# Properties predicted by machine learning for possibly hypothetical materials (not first-principles results)

ML-r2SCAN predicts that La3Au2Zn (space group Cmmm, orthorhombic) has a plasma frequency of 4.21 eV.

ML-r2SCAN with HSE06 band edges predicts that a hydrogen interstitial defect (H_i) in In7AlP8 (space group F-43m, cubic) (at the chemical potential limit most favorable to the defect) (remark: further charges may be stable) has a formation energy with Fermi level in mid gap of 1.68 eV.

ML-r2SCAN+rVV10 with HSE06 band edges predicts that P21/c TaON(11-1) on I4/mmm Sr4P2O(001) has a valence offset (film less substrate) of -2.22 eV.

ML-r2SCAN+D4 gives Bi8Te3 (space group R-3m) a predicted band gap of 0.00 eV.

ML-r2SCANh predicts that K2NaPO4 (space group Pnma, orthorhombic) (remark: without LO-TO splitting) has a top optical phonon of 1091 cm⁻¹.

ML-DD-RSH-CAM predicts that O vacancy in Ca2InGaO5 (space group Imma) (remark: further charges may be stable) has a transition level above valence band (+1/0) of 3.77 eV.

ML-r2SCAN on a learned potential's paths predicts that N migration by the vacancy mechanism in TaScN2 (space group P4/mmm) (path: the easiest) has a migration barrier of 2.60 eV.

ML-r2SCAN gives SrPd2O2 (space group I41/amd, tetragonal) an electronic permittivity by r2SCAN of 7.08.

ML-r2SCAN gives TiRe2Rh3 (space group P2/c, monoclinic) a bulk modulus of 299 GPa.

ML-r2SCAN gives the (131) surface of La8GaAl2 (space group C2/m) a surface energy of 0.83 J/m².

ML-r2SCAN predicts that La3AgO5 (space group Pbca, orthorhombic) has an energy of formation of -3.08 eV per atom.

ML-r2SCAN predicts that Te78B22 glass (remark: a learned potential made the glass) has a static dielectric constant of 22.4.

ML-r2SCAN predicts that amorphous As53Ta25La22 oxide (remark: a learned potential made the glass) has a formation energy of -2.58 eV/atom.

ML-HSE06 with spin-orbit coupling where it matters, averaged at 300 K, over all directions predicts that Y2Pd2Se5 (space group P42/m, tetragonal) (carriers: holes) has a mean hole mass in HSE06 of 1.04 mₑ.

ML-r2SCAN+rVV10 predicts that NaHgPS4 (space group I-4, tetragonal) has a mean electron mass of 0.68 electron masses.

ML-r2SCAN+rVV10 with HSE06 band edges gives Pm-3m SrZrO3(100) on Cmc21 Si2N2O(100), fit 2 a valence offset (film less substrate) of 1.19 eV.

ML-r2SCAN gives Y2SrZrO6 (space group R-3, rhombohedral) (calculated at 300 K) an isotopically pure lattice thermal conductivity of 5.1 W/(m K).

ML-r2SCAN gives amorphous Sb86Sr14 oxynitride with 9% N (remark: a learned potential made the glass) a formation energy of -1.73 eV/atom.

ML-r2SCAN gives melt-quenched amorphous Fe0.62Ni0.22B0.16 (remark: a learned potential made the glass) a density of 7.69 g/cm³.

ML-r2SCAN predicts that the Au host with Ga solute at T = 550 K has a free energy of segregation to grain boundaries of -0.29 eV.

ML-RPBE predicts that the (131) surface of ScV5C6 (space group C2/m) has an adsorption energy of NH by RPBE of 0.10 eV.

ML-PBEsol predicts that CaVB3W2C4 (space group P1, triclinic) has a resistivity at 300 K of 63 μΩ cm.

an ML model of a dielectric-dependent hybrid + SOC predicts that the KNbO3/Sr0.5Pb0.5ZrO3 heterojunction on a (001) CaZrO3 substrate (remark: this method failed a lab check) has a hole barrier from the first layer into the second of -0.84 eV.

ML-r2SCAN+rVV10 predicts that Sb5Se (space group Imm2, orthorhombic) has a shear modulus of 17.1 GPa.